Formula	Space group	Case	Functional	Remark	Result
a-Ga11Ge41Se48 (at.%)	-	-	ML-r2SCAN with HSE06's shift	a learned potential made the glass; this method failed a lab check	predicted optical gap E_opt from Tauc extrapolation 0.81 eV
stack of two VAsO4 monolayers	-	-	ML-r2SCAN+rVV10	this method failed a lab check	interlayer separation energy 0.452 J m⁻²
a-Ga7Si6As33Se54 (at.%)	-	-	ML-r2SCAN+D3	a learned potential made the glass	predicted E_g (without band tails) 1.71 eV
Li5HfSc2	R-3m	(01-18) surface	ML-r2SCAN meta-GGA	-	E_vac − E_F 3.18 eV
Rb3Mn2PaO8 (rubidium manganese protactinium oxide)	C2	-	ML-r2SCAN+U	-	B_0 58 GPa
a-Si0.74Ta0.26O1.06N0.71	-	-	an ML model of a learned potential	-	mass density 4.17 g cm⁻³
Pt3Te4(0001) contact on NdSF(001)	-	-	ML-r2SCAN+rVV10 with HSE06 band edges	this method failed a lab check; 4f levels left out	barrier height Φ_Bn 0.15 eV
NaSrAs	P-62m	-	ML-r2SCAN+rVV10	-	ε_s 14.9
ZrPbB (zirconium lead boride)	Cmmm	-	ML-r2SCAN meta-GGA	-	predicted electronic band gap 0.00 eV
Na2CaPbBr6 (sodium calcium lead bromide)	R3	-	ML-r2SCAN+rVV10	-	ΔH_f -1.71 eV atom⁻¹
1L GeSe on an As(01-12) electrode	-	-	ML-r2SCAN+rVV10	-	unrelaxed W_sep 0.43 J m⁻²
Zr7Nb(Ta2O7)8	P-1	-	ML-PBE0	-	predicted electronic band gap 2.03 eV
MgS	P63mc	neutral S vacancy, S-rich	ML-r2SCAN meta-GGA	-	formation enthalpy 4.82 eV
BaHf0.75Ge0.25O3/CaSnO3 (substrate: LaScO3(001))	-	-	an ML model of a dielectric-dependent hybrid with spin–orbit coupling	this method failed a lab check	conduction band step from BaHf0.75Ge0.25O3 to CaSnO3 -1.74 eV
Cd3Mn2Te5 (cadmium manganese telluride)	I-4	300 K	ML-r2SCAN+rVV10	-	isotopically pure lattice thermal conductivity 4.1 W/m-K
RbDyCr2SbAsO13	P-1	-	ML-HSE06 hybrid DFT	4f levels left out	predicted electronic band gap 4.07 eV